Surrogate-model predictions

When the Zr(0001) (P6₃/mmc)/YGe(010) (Cmcm) interface is calculated with surrogate r²SCAN+rVV10, the work of separation is 3.2 J/m². When the Ta₂B(101) (I4/mcm)/Ca(100) (Fm3̄m) interface is calculated with surrogate r²SCAN+rVV10, the work of separation is 2.3 J/m². We ran surrogate r²SCAN+rVV10 on the SiS₂(010) (Ibam)/SrMoO₄(001) (I4₁/a) interface and found that its work of separation is 0.4 J/m². When the Ag₂ZnSiS₄(010) (Pc)/CuInS₂(101) (I4̄2d) interface is calculated with surrogate r²SCAN+rVV10, the work of separation is 0.6 J/m². When the FePt(001) (P4/mmm)/Nb₅N₆(101̄0) (P6₃/mcm) interface is calculated with surrogate r²SCAN+rVV10, the work of separation is 4.4 J/m². When P-6m2 ZrTe(10-11) on P2/c Lu2WO6(001) is calculated with surrogate r²SCAN+rVV10 (remark: this method failed a lab check: work of separation), the work of separation is 2.2 J/m². When the HfN(100) (Fm3̄m)/SrIn₂O₄(001) (Pnma) interface is calculated with surrogate r²SCAN+rVV10 (remark: this method failed a lab check: work of separation), the work of separation is 2.8 J/m². When Pnma Ca2Ge(001) on P212121 ZnO2H2(001) is calculated with surrogate r²SCAN+rVV10, the work of separation is 1.5 J/m². When the Ni₃P(100) (I4̄)/TiPtSn(100) (F4̄3m) interface is calculated with surrogate r²SCAN+rVV10 (remark: this method failed a lab check: work of separation), the work of separation is 3.1 J/m². When the NdGaO₃(110) (Pnma)/LiBr(110) (Fm3̄m) interface is calculated with surrogate r²SCAN+rVV10, the work of separation is 0.9 J/m². We ran surrogate r²SCAN+rVV10 on the TbTe(100) (Fm3̄m)/NdGa₂(101̄2) (P6/mmm) interface and found that its work of separation is 1.5 J/m². We ran surrogate r²SCAN+rVV10 on the Nb₅Se₄(110) (I4/m)/ScS(100) (Fm3̄m) interface and found that its work of separation is 0.7 J/m². When the Ba₃SnO(100) (Pm3̄m)/YMg(110) (Pm3̄m) interface is calculated with surrogate r²SCAN+rVV10, the work of separation is 1.4 J/m². When the Al(111) (Fm3̄m)/LiPd(101̄0) (P6̄m2) interface is calculated with surrogate r²SCAN+rVV10, the work of separation is 3.3 J/m². We ran surrogate r²SCAN+rVV10 on the Ru(0001) (P6₃/mmc)/Sr₂Ge(100) (Pnma) interface (remark: this method failed a lab check: work of separation) and found that its work of separation is 1.5 J/m². We ran surrogate r²SCAN+rVV10 on P63/mmc PtSn(10-10) on Cmcm HfGe2(010) and found that its work of separation is 1.9 J/m². When the IrGe(001) (Pnma)/Ge(100) (Fd3̄m) interface is calculated with surrogate r²SCAN+rVV10 (remark: this method failed a lab check: work of separation), the work of separation is 2.2 J/m². When the Ti₂Se(100) (Pnnm)/TiN(100) (Fm3̄m) interface is calculated with surrogate r²SCAN+rVV10, the work of separation is 1.8 J/m². When the Ag(111) (Fm3̄m)/MoC(101̄1) (P6̄m2) interface is calculated with surrogate r²SCAN+rVV10, the work of separation is 2.4 J/m². We ran surrogate r²SCAN+rVV10 on the Ta₅N₆(0001) (P6₃/mcm)/ThNi₂(0001) (P6/mmm) interface and found that its work of separation is 2.8 J/m². We ran surrogate r²SCAN+rVV10 on the SiGe(110) (F4̄3m)/CuGaS₂(101) (I4̄2d) interface and found that its work of separation is 1.3 J/m². When R-3m KErS2(0001) on I4/mmm SnF4(001) is calculated with surrogate r²SCAN+rVV10, the work of separation is 0.3 J/m². When the NiB(010) (Cmcm)/Cu₂MgSiS₄(010) (Pmn2₁) interface is calculated with surrogate r²SCAN+rVV10 (remark: this method failed a lab check: work of separation), the work of separation is 1.1 J/m². We ran surrogate r²SCAN+rVV10 on Pm-3m VTc(100) on I4/mcm CsN3(101) (remark: this method failed a lab check: work of separation) and found that its work of separation is 0.9 J/m². When the TiAl₃(001) (I4/mmm)/RbBr(100) (Fm3̄m) interface is calculated with surrogate r²SCAN+rVV10 (remark: this method failed a lab check: work of separation), the work of separation is 0.4 J/m². When the Cu(111) (Fm3̄m)/ScAlN₂(010) (Pmc2₁) [wurtzite (10-10)] interface is calculated with surrogate r²SCAN+rVV10 (remark: this method failed a lab check: work of separation), the work of separation is 2 J/m². We ran surrogate r²SCAN+rVV10 on the Li₂AgSb(100) (F4̄3m)/CaO(100) (Fm3̄m) interface and found that its work of separation is 0.9 J/m². When V(110) on top of corundum-type Ga₂O₃(112̄0) is calculated with surrogate r²SCAN+rVV10 (remark: this method failed a lab check: a work of adhesion's change between two substrates), the work of separation is 4.2 J/m². We ran surrogate r²SCAN+rVV10 on the CaBr₂(110) (Pnnm)/SiO₂(101) (P4₁2₁2) interface and found that its work of separation is 1.7 J/m². When P213 CoSi(111) on I4/mmm TaNi2(112) is calculated with surrogate r²SCAN+rVV10, the work of separation is 4.7 J/m². When the Rb₂Te(111) (Fm3̄m)/B₆P(0001) (R3̄m) interface is calculated with surrogate r²SCAN+rVV10, the work of separation is 0.7 J/m². We ran surrogate r²SCAN+rVV10 on Pnma Ni3B(001) on Fm-3m Rh(100) and found that its work of separation is 5.1 J/m².